Surrogate-model predictions

With surrogate HSE06, we obtain for the vacancy-nitrogen pair (V_Hf–N_O) in monoclinic HfO₂ (remark: shallow levels aren't counted) a (+/2-) charge transition level above the VBM of 2.68 eV.